ML estimates for possibly hypothetical materials (not simulated directly)

- Ca3MoPtO8 [R-3m]: ML-DFT-r2SCAN formation enthalpy -2.34 eV atom⁻¹
- Ti2Ir4GaAl [C2]: ML-DFT-r2SCAN bulk modulus B 249 GPa
- Sr2BN2F [Pnma], (210) slab: ML-DFT-r2SCAN VBM depth below vacuum 3.88 eV
- Pb2Nb2O7 [Fd-3m], (110) slab: ML-DFT-r2SCAN surface formation energy 0.67 J/m2